Q: What does ML-r2SCAN+rVV10 give for Ba2GeTe3 (space group C2/c)?
A: The electron band mass is 0.47 m0.

Task: estimate the ML-DFT (r2SCAN) result for V4ZnMg3O14 (space group P1).
Answer: electron band mass 9.5 m0

Q: What does ML-DFT (r2SCAN) give for In2LiKS4 (space group P1)?
A: The electron band mass is 0.34 m0.

Q: What does ML-r2SCAN+rVV10 give for LiSr14SbH16N4O6 (space group P1)?
A: The electron band mass is 1.75 m0.